Estimated by a model fitted to DFT

- P42/mnm ZnF2(101) on Fm-3m BaF2(110): ML-estimated r2SCAN+rVV10 separation work 0.56 J/m^2
- Fm-3m SrF2(111) on Fm-3m Rb2S(111): ML-estimated r2SCAN+rVV10 separation work 0.18 J/m^2